Surrogate-model predictions

compound	symmetry	case	method	remark	result
wurtzite GaN	P6_3mc, #186	Si–Zn complex (Si(N)–Zn(Ga))	ML-estimated HSE06	shallow levels aren't counted	acceptor level (0/−) above Ev 1.65 eV
diamond cubic Si	Fd-3m, #227	Se–Co complex (Se(Si)–Co(i))	estimated HSE06	shallow levels aren't counted	double donor level (2+/+) above Ev 0.12 eV
ferroelectric orthorhombic HfO2	-	K–Lu complex (K(Hf)–Lu(Hf))	ML-HSE06	shallow levels aren't counted	donor level (+/0) above Ev 0.66 eV
HfZrO4	Pc, #7	B–F complex (B(Hf)–F(i)), ordered mixed crystal	estimated HSE06	shallow levels aren't counted	transition level (2−/4−) above Ev 5.36 eV
monoclinic Ga2O3	-	Ta–Li complex (Ta(Ga)–Li(i))	ML-predicted HSE06	shallow levels aren't counted	triple donor level (3+/2+) above Ev 2.97 eV
c-BN	-	As–Cl complex (As(N)–Cl(i))	surrogate HSE06	shallow levels aren't counted	donor level (+/0) above Ev 3.77 eV
hexagonal La2O3	-	Mn–Sb complex (Mn(La)–Sb(La))	ML-predicted HSE06	shallow levels aren't counted	double donor level (2+/+) above Ev 2.29 eV
tetragonal SrTiO3	I4/mcm, #140	Mg–P complex (Mg(Ti)–P(O))	ML-predicted HSE06	shallow levels aren't counted	transition level (5+/3+) above Ev 1.16 eV
α-Al2O3	R-3c	S on O's site next to interstitial Co	ML-estimated HSE06	shallow levels aren't counted	transition level (4+/3+) above Ev 0.54 eV
2H-MoS2	P63/mmc	Be on Mo's site next to interstitial Co	surrogate HSE06	shallow levels aren't counted	acceptor level (0/−) above Ev 0.16 eV
zinc-blende SiGe	F-43m	B on Si's site next to Ca on Ge's site, an ordered alloy	ML-predicted HSE06	shallow levels aren't counted	acceptor level (0/−) above Ev 0.36 eV
rutile SnO2	-	Ca–Zn complex (Ca(Sn)–Zn(Sn))	surrogate HSE06	shallow levels aren't counted	acceptor level (0/−) above Ev 1.05 eV